Calculated results with some random noise added

HfO2 (space group Pca21), 1NN complex of substitutional Sr on the Hf site with Ta at a site normally held by Hf
functional: approximate HSE06
fixed-charge binding energy for Sr_Hf(-2) + Ta_Hf(0) → Sr_Hf–Ta_Hf(-2): 0.27 eV

monoclinic ZrO2, substitutional Ca on the Zr sublattice next to F on the O site
functional: approximate HSE06
binding energy when E_F lies at mid-gap: 0.98 eV